Surrogate-model predictions

{"compound": "film of Ir2Si(100) on thulium oxyiodide (001)", "method": "ML-r2SCAN+rVV10", "remark": "this method failed a lab check: work of separation", "work of separation W_sep [J/m^2]": 0.9}
{"compound": "film of NdHg(111) on chromium tribromide (0001)", "method": "ML-r2SCAN+rVV10", "remark": "this method failed a lab check: work of separation", "work of separation W_sep [J/m^2]": 1}
{"compound": "film of scandium digermanide (021) on indium phosphide (110)", "method": "ML-r2SCAN+rVV10", "remark": "this method failed a lab check: work of separation", "work of separation W_sep [J/m^2]": 1.2}
{"compound": "P42/mnm IrO2(101) on P-31m Ta2N(11-2-1)", "method": "ML-r2SCAN+rVV10", "work of separation W_sep [J/m^2]": 4.9}
{"compound": "P63/mmc La(0001) on Pm-3m TmIn3(110)", "method": "ML-r2SCAN+rVV10", "work of separation W_sep [J/m^2]": 2.2}
{"compound": "film of Mo3Te4(01-12) on lead(100)", "method": "ML-r2SCAN+rVV10", "work of separation W_sep [J/m^2]": 0.5}
{"compound": "film of Zr2Ni(101) on Sr2PdO3(001)", "method": "ML-r2SCAN+rVV10", "remark": "this method failed a lab check: work of separation", "work of separation W_sep [J/m^2]": 2}
{"compound": "film of TmMg(100) on NiSi3P4(100)", "method": "ML-r2SCAN+rVV10", "remark": "this method failed a lab check: work of separation", "work of separation W_sep [J/m^2]": 3.6}
{"compound": "film of AgLaOS(102) on sodium chloride (100)", "method": "ML-r2SCAN+rVV10", "work of separation W_sep [J/m^2]": 0.7}
{"compound": "P42/n Ag4SiO4(111) on Cmcm NaAlF4(010)", "method": "ML-r2SCAN+rVV10", "work of separation W_sep [J/m^2]": 0.5}
{"compound": "film of tantalum diantimonide (20-1) on calcium cyanamide (01-12)", "method": "ML-r2SCAN+rVV10", "remark": "this method failed a lab check: work of separation", "work of separation W_sep [J/m^2]": 0.3}
{"compound": "film of nickel monosilicide (111) on Nb5B6(010)", "method": "ML-r2SCAN+rVV10", "work of separation W_sep [J/m^2]": 4.8}